Neural-network predictions for real and hypothetical materials (not calculations):

[ML-DFT-r2SCAN] orthorhombic Cu3Si (Pmmn), Cu and Si on each other's sites, charge: 0: defect formation energy E_form of a closely spaced antisite pair = 0.74 eV
[ML-r2SCAN+rVV10] BL BaCl2(H2O)2 (remark: this method failed a lab check): interlayer separation energy = 0.550 J m-2
[ML-r2SCAN+rVV10] C24H28N4O4 (P-1): E_f = -0.18 eV per atom
[ML-DFT-r2SCAN] Pd2Ge/GaAs(110): interfacial energy γ = 0.92 J m-2